crystal  symmetry  system  method  remark  result
CaAu2Rh  Pnma  -  ML-r2SCAN  -  imaginary dielectric function ε2 (interband only) at 1.5 eV 23.3
Ag3OsF7  Cm  -  ML-PBEsol+U  -  maximum e33 over all directions 0.41 C m⁻²
hexagonal Ag₂NbVS₄  P6̄m2, hexagonal  -  ML-r2SCAN  -  ρλ product along the best axis 259 ×10⁻¹⁶ Ω m²
GeSi2As3  C2/m  O on As's site, in the growth that favours it most  ML-r2SCAN+rVV10 with HSE06 band edges  further charges may be stable  defect formation energy ΔHD,q (q = -1, EF = EV) 3.30 eV
hexagonal TmNb₆In₂Sn₄  P6/mmm, hexagonal  -  ML-r2SCAN  -  modulus of elasticity 191 GPa
orthorhombic N₃V₃B₄  Amm2, orthorhombic  -  ML-r2SCAN  -  CIELAB lightness L* 76.6
hexagonal Re₃As  P6̄m2, hexagonal  -  ML-r2SCAN  -  modulus of elasticity 352 GPa
hexagonal Ca₂Y₃Ag  P6₃/mmc, hexagonal  -  ML-r2SCAN  -  spectral width of the indefinite-permittivity range 0.000 eV
monoclinic Li₄Mn₃O₈  C2/m, monoclinic  -  ML-r2SCAN+U  -  phonon cutoff frequency 721 cm-1
orthorhombic MnCoRh₂  Pmmm, orthorhombic  -  ML-r2SCAN  -  minimum Drude plasma frequency over polarization directions 4.20 eV
orthorhombic Cu₃NbSe₂S₂  Cmm2, orthorhombic  -  ML-r2SCAN  -  average longitudinal optical (LO) phonon energy 40.1 meV
K2CrOF5  Cmcm  -  ML-r2SCAN+U  -  C12 19 GPa